Learned estimates of DFT results for real and hypothetical materials:

Formula  Symmetry  Case  Method  Remark  Result
1L-PtTe2/ZrSiTe interface  -  -  ML-r²SCAN+rVV10  -  unrelaxed work of separation W_sep 0.3 J m⁻²
MoON  No. 11  -  ML-r2SCAN meta-GGA  -  K_0 273 GPa
Co4Al2Ti9O25  P21  -  ML-r²SCAN+U  -  estimated E_g 2.4 eV
RbK3Ca4Br12  No. 204  -  ML-HSE06 hybrid DFT  -  estimated E_g 5.7 eV
SrY2ZnS5  I4/mcm  Sr and Y on each other's sites, charge: 0  ML-r2SCAN meta-GGA  -  swap energy ΔE_swap for two nearby atoms 1.1 eV
P63/mmc TaS2(0001) on Fm-3m Rb2O(111), fit 3  -  -  ML-r²SCAN+rVV10 with HSE06 band edges  this method failed a lab check  n-type barrier height 2.1 eV
La5Pb2Sb2  No. 64  -  ML-r2SCAN meta-GGA  -  E_f -1.1 eV atom⁻¹
CsFeTe2  No. 140  -  ML-r²SCAN+rVV10  -  conduction-band effective mass 1.6 m_e